| Compound | Space group | Functional | Result |
|---|---|---|---|
| Pt₂Ni₁₄Nb₈ScHf₇ | P1 | ML-r2SCAN | free-carrier plasma frequency 2.2 eV |
| Sn₅TeS₄ | C2/m | ML-r2SCAN+rVV10 | free-carrier plasma frequency 1.0 eV |
| Zn₃Au₂NiZrSc₂ | Amm2 | ML-r2SCAN | free-carrier plasma frequency 3.6 eV |
| CaScWO6 | P-31c | ML-r2SCAN | free-carrier plasma frequency 0.9 eV |
| Pt₃Si | Pm3̄m | ML-r2SCAN | free-carrier plasma frequency 2.1 eV |
| CrMoWV | F4̄3m | ML-r2SCAN | free-carrier plasma frequency 6.1 eV |
| Zr6C5 | C2/m | ML-r2SCAN | free-carrier plasma frequency 3.4 eV |
| Ca3Rh3Te4 | I-43d | ML-r2SCAN | free-carrier plasma frequency 1.8 eV |
| Cu₂IrPtBa₂ | Ibam | ML-r2SCAN+rVV10 | free-carrier plasma frequency 2.6 eV |
| Sn₂Pd₂Re₄B | I4/mmm | ML-r2SCAN | free-carrier plasma frequency 3.6 eV |
| RhRu₅Ta₆ | C2/m | ML-r2SCAN | free-carrier plasma frequency 3.5 eV |
| Pt₃Pd₁₃Cu₉InTi₂ | I4̄m2 | ML-r2SCAN | free-carrier plasma frequency 3.5 eV |
| SnIr₁₂In₃ | P4mm | ML-r2SCAN | free-carrier plasma frequency 3.5 eV |
| Ga₃Ag₂Sr | Cmcm | ML-r2SCAN | free-carrier plasma frequency 3.3 eV |
| Zn₂Rh₄LaSi | P4/mmm | ML-r2SCAN | free-carrier plasma frequency 3.7 eV |
| Rh₉Sn₈In₃Nb₄ | F4̄3m | ML-r2SCAN | free-carrier plasma frequency 1.5 eV |
| Pt₅PdZr₂ | Pbam | ML-r2SCAN | free-carrier plasma frequency 2.2 eV |
| Pt₃Ni₆Al₈Sc₂ | P4/m | ML-r2SCAN | free-carrier plasma frequency 4.0 eV |
| Ti₂Ge₃Ru | I4₁/amd | ML-r2SCAN | free-carrier plasma frequency 2.7 eV |
| HfTa5NbCu2Hg | P4mm | ML-r2SCAN | free-carrier plasma frequency 4.3 eV |
| Au₆PtSc₂ | C2/m | ML-r2SCAN, from the Fermi surface | mean free-carrier plasma frequency ωpl 4.1 eV |
| NiPrLaN₂ | Pnma | ML-r2SCAN, from the Fermi surface | mean free-carrier plasma frequency ωpl 1.3 eV |
| Cu₆FeCr₃ | R3 | ML-r2SCAN | free-carrier plasma frequency 2.6 eV |
| Mg3Co2CuPdRh2 | R3 | ML-r2SCAN, from the Fermi surface | mean free-carrier plasma frequency ωpl 3.9 eV |